Please note that all values here are machine-learned estimates of the indicated method's results, not actual calculations or measurements. Some random noise has been added.

Estimated HSE06 pairing energy (isolated neutral defects minus neutral pair, positive if bound) for a pair of adjacent defects in cuprite Cu2O comprising an extra vanadium atom between lattice sites and the Bi_O substitutional defect: about 1.5 eV.
Note that the estimated HSE06 pair dissociation energy (energy needed to split the neutral pair into isolated neutral defects) for the first-neighbour pair formed by a single Fe atom replacing Zn and the H interstitial in zinc-blende ZnS is 2.00 eV.
We consider the first-neighbour pair formed by one P atom in place of a host Sn atom and Sb on the O sublattice in rutile SnO2 (remark: all defects neutral), for which the estimated HSE06 pair binding energy is 2.7 eV.
Method: estimated HSE06; property: defect binding energy (pair and separate parts all uncharged, positive means bound); structure: one Na atom in an interstitial position with the S-on-O substitution as its nearest neighbour in In2O3; value: 0.1 eV.
Here the pairing energy (isolated neutral defects minus neutral pair, positive if bound) for H occupying one P site paired with substitutional La on the Ga site at nearest-neighbour distance in GaP is given by estimated HSE06 as 2.1 eV.
For the pairing energy (isolated neutral defects minus neutral pair, positive if bound) of the first-neighbour pair formed by Au at a site normally held by Si and the F_O substitutional defect in hafnon, HfSiO4, estimated HSE06 yields about 5.9 eV.
Note that the estimated HSE06 association energy (energy released on pairing, with all species neutral) for a complex of Be on the Cu sublattice and the Fe_i defect at nearest-neighbour separation in Cu2O is 1.5 eV.
For reference, the estimated HSE06 complex binding energy (sum of the two neutral formation energies minus that of the neutral pair) for Au substituting for Si directly beside F substituting for O in HfSiO4 (I41/amd) is 6.1 eV.
